Surrogate-model predictions

{"compound": "tetragonal CuInS₂(110) with a hexagonal Be(10-11) overlayer", "method": "ML-predicted r2SCAN+rVV10", "remark": "this method failed a lab check: work of separation", "work of separation [J/m²]": 1.3}
{"compound": "orthorhombic NbB(001) with an orthorhombic BaPd(010) overlayer", "method": "ML-predicted r2SCAN+rVV10", "work of separation [J/m²]": 1.5}
{"compound": "La(111)/olivine-structured BeAl₂O₄(101) stack", "method": "ML-predicted r2SCAN+rVV10", "remark": "this method failed a lab check: a work of adhesion's change between two substrates", "work of separation [J/m²]": 1.8}
{"compound": "P63/mmc Ti3SiC2(0001) on C2/m Ni3Sn4(20-1)", "method": "ML-predicted r2SCAN+rVV10", "work of separation [J/m²]": 3.6}
{"compound": "Im-3m Cr(111) on P42/mnm RuO2(101)", "method": "ML-predicted r2SCAN+rVV10", "work of separation [J/m²]": 4.5}
{"compound": "ferroelectric orthorhombic HfO₂(110) with a SiO₂(100) (I-42d) overlayer", "method": "ML-predicted r2SCAN+rVV10", "work of separation [J/m²]": 2.7}
{"compound": "tetragonal Sn(101) with a fcc Au(100) overlayer", "method": "ML-predicted r2SCAN+rVV10", "work of separation [J/m²]": 1.9}
{"compound": "cubic TlBr(110) with a tetragonal FePt(001) overlayer", "method": "ML-predicted r2SCAN+rVV10", "remark": "this method failed a lab check: work of separation", "work of separation [J/m²]": 1.2}
{"compound": "tetragonal MgH₂(100) with a cubic BaF₂(110) overlayer", "method": "ML-predicted r2SCAN+rVV10", "work of separation [J/m²]": 0.7}
{"compound": "CoAl(110)/M′-fergusonite-structured YTaO₄(−111) stack", "method": "ML-predicted r2SCAN+rVV10", "remark": "this method failed a lab check: a work of adhesion's change between two substrates", "work of separation [J/m²]": 0.8}
{"compound": "Fm-3m Rh(100) on I-42d AgAlSe2(110)", "method": "ML-predicted r2SCAN+rVV10", "remark": "this method failed a lab check: work of separation", "work of separation [J/m²]": 2.6}
{"compound": "cubic Si(100) with an orthorhombic Na₃AgO₂(001) overlayer", "method": "ML-predicted r2SCAN+rVV10", "work of separation [J/m²]": 1.6}